Estimates from a network trained on simulations for real and hypothetical materials

Task: estimate the ML-DFT (r2SCAN) result for tetragonal MgCrAlO₄ [P4₁22, No. 91].
Answer: me* 4.2 m0

Task: estimate the ML-r2SCAN+rVV10 result for As₂₂Ge₂₅Se₂₆S₂₇ glass (remark: a learned potential made the glass).
Answer: E_form -0.14 eV atom⁻¹